# Approximate values from a learned model

We ran ML-r²SCAN on KTlO in C2/m and found that its hole polaron mass is 3.23 m_e.
We ran ML-r²SCAN on Zn6Fe6Ir12Pt9W8 in C2/m and found that its largest spin moment within a sphere is 3.12 μB.
When YMg3Cu8 in R3m is calculated with ML-r²SCAN, the interband ε2 (0.75 eV) is 72.
We ran ML-HSE06 + spin-orbit coupling on InAs/In0.0625Ga0.9375Sb on AlAs0.125Sb0.875(001) and found that its predicted second layer's gap is 0.494 eV.